These calculated values have been blurred a little, so none is exact

When Ti on the Zr site complexed with Ca on the Zr site in baddeleyite (ZrO<sub>2</sub>) is calculated with approximate HSE06 (remark: the host may rearrange around Ca_Zr–Ti_Zr(+1); a lower state of Ca_Zr–Ti_Zr(+1) may be missing; the host may rearrange around Ca_Zr(0)), the binding energy E<sub>b</sub> for Ca<sub>Zr</sub><sup>0</sup> + Ti<sub>Zr</sub><sup>+</sup> → (Ca<sub>Zr</sub>-Ti<sub>Zr</sub>)<sup>+</sup> (energy cost of separating the pair) is 0.62 eV. We ran approximate HSE06 on La on Hf's site next to Lu on Hf's site in monoclinic HfO2 [P21/c] and found that its binding energy E<sub>b</sub> for La<sub>Hf</sub><sup>-</sup> + Lu<sub>Hf</sub><sup>-</sup> → (La<sub>Hf</sub>-Lu<sub>Hf</sub>)<sup>2-</sup> (energy cost of separating the pair) is -0.36 eV. When interstitial Ga (Ga<sub>i</sub>) diffusion in zinc-blende ZnSe (1+ charge state) is calculated with approximate r2SCAN, the E<sub>mig</sub> for 3D diffusion is 0.68 eV. We ran approximate HSE06 on an interstitial N atom complexed with an interstitial N atom in 4H-SiC (remark: the host may rearrange around N_i–N_i(+2); N_i can rearrange into a lower defect) and found that its binding energy E<sub>b</sub> for E<sub>F</sub> at the VBM (energy cost of separating the pair) is 3 eV. When an As vacancy defect complexed with Mg on the Ga site in cubic GaAs is calculated with approximate HSE06 (remark: v_As can rearrange into a lower defect), the binding energy E<sub>b</sub> for Mg<sub>Ga</sub><sup>-</sup> + Vac<sub>As</sub><sup>-</sup> → (Mg<sub>Ga</sub>-Vac<sub>As</sub>)<sup>2-</sup> (energy cost of separating the pair) is 0.07 eV. We ran approximate r2SCAN on interstitial Mn (Mn<sub>i</sub>) diffusion in ordered ferroelectric HfZrO<sub>4</sub> (3+ charge state, unpaired electrons: 4) and found that its migration energy along [1 0 0] is 2.71 eV. We ran approximate r2SCAN on interstitial Ga (Ga<sub>i</sub>) diffusion in orthorhombic YF<sub>3</sub> (3+ charge state) and found that its migration energy along [0 1 0] is 2.09 eV. When Ga vacancy in zinc-blende GaP [F-43m] is calculated with approximate HSE06 (remark: v_Ga can rearrange into a lower defect), the E(2-/3-) - E<sub>VBM</sub> is 0.96 eV. When an interstitial H atom complexed with As on the N site in wurtzite GaN [P6<sub>3</sub>mc] is calculated with approximate HSE06, the E(+/-) - E<sub>VBM</sub> is 2.32 eV. When N on O's site next to Zn on Sn's site in rutile SnO2 [P42/mnm] is calculated with approximate HSE06, the binding energy E<sub>b</sub> for N<sub>O</sub><sup>2+</sup> + Zn<sub>Sn</sub><sup>0</sup> → (N<sub>O</sub>-Zn<sub>Sn</sub>)<sup>2+</sup> (energy cost of separating the pair) is 5.82 eV. We ran approximate HSE06 on an O vacancy defect complexed with Al on the Zn site in monoclinic Ga1 In1 O4 Zn1 [P2/m] (an ordered alloy) and found that its binding energy E<sub>b</sub> for Al<sub>Zn</sub><sup>+</sup> + Vac<sub>O</sub><sup>2+</sup> → (Al<sub>Zn</sub>-Vac<sub>O</sub>)<sup>3+</sup> (energy cost of separating the pair) is -0.89 eV. We ran approximate HSE06 on the N–vacancy pair moving on the O sublattice in zircon-type HfSiO<sub>4</sub> (1- charge state) (remark: At the highest saddle the closed shell isn't the lowest electronic state) and found that its migration energy along [0 1 0] is 4.21 eV.